Neither calculated nor measured, every value below is a machine-learned model's estimate of what the named method would find. Some random noise has been added.

For a vacant site bordered by three Mg in substitutional positions in silicon with interstitial Mo attached (remark: all defects neutral), the incremental interstitial binding energy at the estimated HSE06 level of theory is 2.37 eV.
Here the interfacial work of separation for a film of K(110) on rhombohedral perovskite-type LaAlO3(11-20) with Mg at 1.00 monolayer coverage at the interface (remark: this method failed a lab check: a work of adhesion's change between two substrates) is given by estimated r2SCAN+rVV10 as 0.43 J/m2.
The table lists the estimated HSE06 pair binding energy (energy of the isolated neutral defects minus that of the neutral pair) for a complex of the Au-on-Ge substitution and substitutional Pt on the Si site at nearest-neighbour separation in SiGe as 0.4 eV.
This section concerns the Ni interstitial added to the Se2V cluster in germanium (remark: all defects neutral), whose stepwise interstitial binding energy in estimated HSE06 is about 2.6 eV.
